# Output of a DFT surrogate for known or invented materials (not first-principles results)

With ML-r2SCAN with HSE06's shift, we obtain for melt-quenched amorphous Al-O-N (N/(N+O) = 0.27) (remark: a learned potential made the glass; this method failed a lab check) a predicted Tauc bandgap Eg of 4.6 eV.
With ML-r2SCAN with HSE06's shift, we obtain for amorphous As71Sr22Zn7 oxide (remark: a learned potential made the glass; this method failed a lab check) a predicted Tauc bandgap Eg of 4.4 eV.
With ML-r2SCAN with HSE06's shift, we obtain for melt-quenched amorphous Al-Ga-O-N (cation ratio Al:Ga = 71:29, N/(N+O) = 0.4) (remark: a learned potential made the glass; this method failed a lab check) a predicted Tauc bandgap Eg of 3.7 eV.
With ML-r2SCAN with HSE06's shift, we obtain for melt-quenched amorphous Ge–Te–S (23 at.% Ge, 10 at.% Te and 67 at.% S) (remark: a learned potential made the glass; this method failed a lab check) a predicted Tauc bandgap Eg of 1.9 eV.
With ML-r2SCAN with HSE06's shift, we obtain for melt-quenched amorphous HfSiAlOx (Hf:Si:Al = 77:14:9) (remark: a learned potential made the glass; this method failed a lab check) a predicted Tauc bandgap Eg of 5.6 eV.
Calculations on melt-quenched amorphous Ga–Te (9 at.% Ga and 91 at.% Te) with ML-r2SCAN with HSE06's shift (remark: a learned potential made the glass; this method failed a lab check) yield a predicted Tauc bandgap Eg of 0.5 eV.
With ML-r2SCAN with HSE06's shift, we obtain for melt-quenched amorphous Si0.55Al0.24Li0.21Ox (remark: a learned potential made the glass; this method failed a lab check) a predicted Tauc bandgap Eg of 6.7 eV.
Calculations on melt-quenched amorphous SiBSrOx (Si:B:Sr = 79:12:9) with ML-r2SCAN with HSE06's shift (remark: a learned potential made the glass; this method failed a lab check) yield a predicted Tauc bandgap Eg of 7.1 eV.
Calculations on melt-quenched amorphous Ta0.65Hf0.21Al0.14Ox with ML-r2SCAN with HSE06's shift (remark: a learned potential made the glass; this method failed a lab check) yield a predicted Tauc bandgap Eg of 4.8 eV.
With ML-r2SCAN with HSE06's shift, we obtain for melt-quenched amorphous Te0.59Al0.41Ox (remark: a learned potential made the glass; this method failed a lab check) a predicted Tauc bandgap Eg of 3.8 eV.
With ML-r2SCAN with HSE06's shift, we obtain for amorphous Al53Ti26Hf21 oxide (remark: a learned potential made the glass; this method failed a lab check) a predicted Tauc bandgap Eg of 4.3 eV.
With ML-r2SCAN with HSE06's shift, we obtain for melt-quenched amorphous Te0.47Hf0.31Ta0.22Ox (remark: a learned potential made the glass; this method failed a lab check) a predicted Tauc bandgap Eg of 4.0 eV.
With ML-r2SCAN with HSE06's shift, we obtain for melt-quenched amorphous Zr0.33Si0.34Y0.33Ox (remark: a learned potential made the glass; this method failed a lab check) a predicted Tauc bandgap Eg of 5.6 eV.
With ML-r2SCAN with HSE06's shift, we obtain for melt-quenched amorphous Si0.62K0.24Na0.1P0.04Ox (remark: a learned potential made the glass; this method failed a lab check) a predicted Tauc bandgap Eg of 6.1 eV.
Calculations on melt-quenched amorphous Al–Se–S (31 at.% Al, 21 at.% Se and 48 at.% S) with ML-r2SCAN with HSE06's shift (remark: a learned potential made the glass; this method failed a lab check) yield a predicted Tauc bandgap Eg of 2.9 eV.
Calculations on melt-quenched amorphous Ge–Te–S (30 at.% Ge, 18 at.% Te and 52 at.% S) with ML-r2SCAN with HSE06's shift (remark: a learned potential made the glass; this method failed a lab check) yield a predicted Tauc bandgap Eg of 1.4 eV.